Calculated results with some random noise added

Within approximate HSE06, a single La atom replacing Al immediately neighbouring C occupying one O site in alpha-Al2O3 (remark: C_O–La_Al(+4) may not be converged; the host may rearrange around C_O–La_Al(+2); the host may rearrange around C_O–La_Al(+4)) is found to have a transition level above valence band (+4/+2) of 1.72 eV.
Aluminum substituting for silicon paired with a missing silicon atom in 4H-SiC was studied in approximate HSE06 (remark: Al_Si–v_Si(0) can rearrange into a lower defect; Al_Si–v_Si can rearrange into a lower defect; v_Si can rearrange into a lower defect), where its binding energy with pair and constituents neutral equals 0.04 eV.